Surrogate-model predictions

Task: estimate the ML-r²SCAN+rVV10 result for tetragonal Ti2N (111) grown on hexagonal WC (10-10).
Answer: W_sep 5.14 J m-2

Task: estimate the ML-r²SCAN+rVV10 result for Pnma ZrGe(110) on I41/a BaWO4(001) (remark: this method failed a lab check: work of separation).
Answer: W_sep 0.78 J m-2

Task: estimate the ML-r²SCAN+rVV10 result for cubic Ag (110) grown on cubic K2S (110) (remark: this method failed a lab check: work of separation).
Answer: W_sep 0.74 J m-2

Q: What does ML-r²SCAN+rVV10 give for trigonal TiSe2 (0001) grown on trigonal Ta2C (0001)?
A: The W_sep is 2.35 J m-2.

Task: estimate the ML-r²SCAN+rVV10 result for Fm-3m Pd(111) on C2/c Al2Ge2O7(11-1) (remark: this method failed a lab check: work of separation).
Answer: W_sep 1.05 J m-2

Q: What does ML-r²SCAN+rVV10 give for rhombohedral As (0001) grown on tetragonal HfH2 (101)?
A: The W_sep is 1.13 J m-2.

Q: What does ML-r²SCAN+rVV10 give for cubic Na (111) grown on orthorhombic Mo2C (101)?
A: The W_sep is 1.53 J m-2.

Task: estimate the ML-r²SCAN+rVV10 result for orthorhombic Nb2B3 (010) grown on cubic BaMoO3 (100).
Answer: W_sep 3.1 J m-2

Task: estimate the ML-r²SCAN+rVV10 result for the Mo (110)–Ta2B (101) interface (remark: this method has passed no lab check, and failed one on pairs that react).
Answer: W_sep 4.92 J m-2

Q: What does ML-r²SCAN+rVV10 give for R-3c Ni3C(11-23) on R-3m RbHoO2(10-14) (remark: this method failed a lab check: work of separation)?
A: The W_sep is 1.19 J m-2.

Q: What does ML-r²SCAN+rVV10 give for orthorhombic ZrPtGe (001) grown on hexagonal Nb3Se4 (10-10)?
A: The W_sep is 1.65 J m-2.

Q: What does ML-r²SCAN+rVV10 give for I4/mmm NbGa3(112) on Pm-3m TiRe(110)?
A: The W_sep is 4.51 J m-2.

Task: estimate the ML-r²SCAN+rVV10 result for cubic YPd3 (110) grown on cubic V3Ge (110).
Answer: W_sep 4.37 J m-2

Q: What does ML-r²SCAN+rVV10 give for tetragonal K2UO4 (001) grown on rhombohedral Ca2PI (10-14)?
A: The W_sep is 0.68 J m-2.

Q: What does ML-r²SCAN+rVV10 give for tetragonal Ta4N5 (100) grown on orthorhombic BaPd (010)?
A: The W_sep is 1.7 J m-2.

Q: What does ML-r²SCAN+rVV10 give for W (110) (Im-3m) grown on tetragonal ZnCN2 (110) (remark: this method failed a lab check: work of separation)?
A: The W_sep is 1.47 J m-2.

Task: estimate the ML-r²SCAN+rVV10 result for cubic Sr3SnO (100) grown on cubic DyH2 (111).
Answer: W_sep 0.95 J m-2

Task: estimate the ML-r²SCAN+rVV10 result for cubic NdCd (100) grown on tetragonal AgGaTe2 (101) (remark: this method failed a lab check: work of separation).
Answer: W_sep 2.17 J m-2

Q: What does ML-r²SCAN+rVV10 give for tetragonal W5Si3 (110) grown on cubic LaPd3 (110)?
A: The W_sep is 3.59 J m-2.

Q: What does ML-r²SCAN+rVV10 give for cubic NbN (100) grown on cubic AgSbF6 (100) (remark: this method failed a lab check: work of separation)?
A: The W_sep is 2.29 J m-2.

Task: estimate the ML-r²SCAN+rVV10 result for the Pd (001)–SrSnO3 (001) interface (remark: this method failed a lab check: a work of adhesion's change between two substrates).
Answer: W_sep 1.76 J m-2

Q: What does ML-r²SCAN+rVV10 give for tetragonal HfSiO4 (101) grown on tetragonal MgH2 (110)?
A: The W_sep is 1.21 J m-2.

Q: What does ML-r²SCAN+rVV10 give for cubic Rh2P (111) grown on orthorhombic InVO4 (010) (remark: this method failed a lab check: work of separation)?
A: The W_sep is 1.02 J m-2.

Task: estimate the ML-r²SCAN+rVV10 result for the Pt (111)–Ti-ended Ti2AlN (0001) interface (remark: this method has passed no lab check, and failed one on pairs that react).
Answer: W_sep 6.56 J m-2